Approximate values: calculated results with some random noise added.

Using approximate HSE06 hybrid DFT, we find that the binding energy of the complex (neutral pair from neutral constituents, isolated defects minus complex) for the Ca_Ga-Be_i associate in gallium nitride is about 4.18 eV.
What does approximate HSE06 hybrid DFT give for the binding energy of the complex ((Sr_Hf–Ta_Hf)′′ formed from Sr_Hf′′ + Ta_Hf^{×}, isolated defects minus complex) of the Sr_Hf-Ta_Hf associate in baddeleyite-type hafnium oxide? 0.2 eV.
Checked the approximate r2SCAN meta-GGA unrelaxed W_sep for Pd3Mo on amorphous HfO2 (remark: a learned potential made the glass) and got about 1.61 J/m².
Evaluating the free energy change per solute atom on segregation from the bulk to grain boundaries for Hg solute in Pd at 450 K with approximate r2SCAN meta-GGA gives 0.09 eV.
[approximate r2SCAN meta-GGA] The energy of the highest-lying transition state in which the impurity atom moves for Se migration by the vacancy mechanism in GaP (F-43m, zinc-blende, on P's site, paired with a vacancy of P, charge -2) is 3.00 eV.
Within approximate HSE06 hybrid DFT, the impurity segregation energy (interface minus bulk GaAs) for Ga- or In-site Si at the In0.5Ga0.5P-on-GaAs(001) interface (1.56×10¹⁴ per cm²) comes to -0.11 eV.
Question: For O replacing As at the interface between In0.5Al0.5As and the In0.5Ga0.5As(001) substrate (1.44×10¹⁴ per cm²), what is the impurity segregation energy (interface minus bulk In0.5Al0.5As) in approximate r2SCAN meta-GGA? Answer: about 0.00 eV.
